Learned estimates of DFT results for materials that may not exist (not simulated directly):

With ML-r2SCAN meta-GGA, we obtain for a neutral v_{In} center in CaInTe (space group P4/nmm) (In-rich chemical potentials) an E_form of 0.4 eV. Calculations on a neutral v_{Sc} center in MnSc16Ge15O56 (space group R-3m) (Sc-rich chemical potentials) with ML-r2SCAN meta-GGA yield an E_form of 14.1 eV. With ML-r2SCAN+U, we obtain for a neutral v_{O} center in Tl2Cr2TeO6 (space group C2/m) (O-rich chemical potentials) an E_form of 3.0 eV. With ML-r2SCAN meta-GGA, we obtain for a neutral v_{Se} center in LiAlGeSe4 (space group I-4) (Se-rich chemical potentials) an E_form of 2.2 eV. Calculations on a neutral v_{P} center in phosphorus pentoxide (space group Pmmn) (P-rich chemical potentials) with ML-r2SCAN meta-GGA yield an E_form of 11.8 eV. With ML-r2SCAN meta-GGA, we obtain for a neutral v_{Se} center in La3GaSe2 (space group I-4) (Se-rich chemical potentials) an E_form of 5.0 eV. Calculations on a neutral v_{Se} center in Na2GeSe3 (space group Cc) (Se-rich chemical potentials) with ML-r2SCAN+rVV10 yield an E_form of 1.2 eV. Calculations on a neutral v_{Ca} center in CaAs3 (space group Pm-3m) (Ca-rich chemical potentials) with ML-r2SCAN+rVV10 yield an E_form of 3.0 eV. With ML-r2SCAN meta-GGA, we obtain for a neutral v_{Pd} center in NiPd4Pt (space group P2/m) (Pd-rich chemical potentials) an E_form of 1.1 eV. With ML-r2SCAN+U, we obtain for a neutral v_{O} center in Ti2Co2Te3Rh2O14 (space group P-4m2) (O-rich chemical potentials) an E_form of 3.2 eV. Calculations on a neutral v_{Te} center in ordered Mg0.25Zn0.75Te (space group P-43m) (Te-rich chemical potentials) with ML-HSE06 hybrid DFT yield an E_form of 3.6 eV. With ML-r2SCAN meta-GGA, we obtain for a neutral v_{Ni} center in Sr2Pr9Ga4Ni3Au (space group R-3m) (Ni-rich chemical potentials) an E_form of 0.6 eV. With ML-r2SCANh, we obtain for a neutral O vacancy in Sn4Ti3WO13 (space group R3m) (O-rich) an E_form of 4.3 eV. With ML-r2SCAN+U, we obtain for a neutral v_{O} center in MgFe2Si4O12 (space group C2) (O-rich chemical potentials) an E_form of 4.3 eV. Calculations on a neutral v_{O} center in LiTaNb3Ag3O12 (space group P21) (O-rich chemical potentials) with ML-r2SCAN meta-GGA yield an E_form of 4.2 eV. With ML-r2SCAN meta-GGA, we obtain for a neutral v_{O} center in AlRhZrO5 (space group Pca21) (O-rich chemical potentials) an E_form of 3.9 eV. With ML-r2SCAN meta-GGA, we obtain for a neutral v_{O} center in Bi4SrO9 (space group P2/c) (O-rich chemical potentials) an E_form of 0.8 eV. With ML-r2SCAN meta-GGA, we obtain for a neutral v_{O} center in Pb8Zr7TiO24 (space group Pm-3m) (O-rich chemical potentials) an E_form of 4.9 eV. With ML-r2SCAN meta-GGA, we obtain for a neutral v_{Cu} center in AgCu2SeTe4 (space group I-42m) (Cu-rich chemical potentials) an E_form of 0.6 eV. With ML-r2SCAN meta-GGA, we obtain for a neutral Sb vacancy in Ir2InSb (space group P-6m2) (Sb-rich) an E_form of 3.5 eV. With ML-r2SCAN+rVV10, we obtain for a neutral Ag vacancy in RbAgZrTe3 (space group R3) (Ag-rich) an E_form of 0.4 eV. With ML-r2SCAN+U, we obtain for a neutral v_{O} center in NiHf(BO3)2 (space group R-3) (O-rich chemical potentials) an E_form of 6.9 eV. Calculations on a neutral F vacancy in BaHSi2B2O8F (space group Cm) (F-rich) with ML-r2SCAN meta-GGA yield an E_form of 6.2 eV. With ML-r2SCANh, we obtain for a neutral v_{Se} center in Mg2Ag2HfSe5 (space group C2/m) (Se-rich chemical potentials) an E_form of 2.1 eV. Calculations on a neutral v_{Cu} center in CuMo3Ag2 (space group P63/mmc) (Cu-rich chemical potentials) with ML-r2SCAN meta-GGA yield an E_form of 1.3 eV. With ML-r2SCAN+rVV10, we obtain for a neutral v_{Ag} center in AgY2AsTe2 (space group I-4m2) (Ag-rich chemical potentials) an E_form of 0.2 eV. Calculations on a neutral O vacancy in Sr6TiO8 (space group Fm-3m) (O-rich) with ML-r2SCAN meta-GGA yield an E_form of 6.5 eV. Calculations on a neutral v_{Pt} center in CdPt7O12 (space group Im-3) (Pt-rich chemical potentials) with ML-r2SCAN+U yield an E_form of 0.8 eV. With ML-r2SCANh, we obtain for a neutral v_{O} center in nickel molybdate (space group C2/m) (O-rich chemical potentials) an E_form of 4.3 eV. Calculations on a neutral v_{P} center in dicobalt phosphide (space group Pnma) (P-rich chemical potentials) with ML-r2SCAN meta-GGA yield an E_form of 3.2 eV. Calculations on a neutral v_{Ga} center in Sr2GaSbN4 (space group Pmn21) (Ga-rich chemical potentials) with ML-r2SCAN meta-GGA yield an E_form of 4.7 eV. With ML-r2SCAN+rVV10, we obtain for a neutral v_{S} center in PS2 (space group R3m) (S-rich chemical potentials) an E_form of 0.3 eV.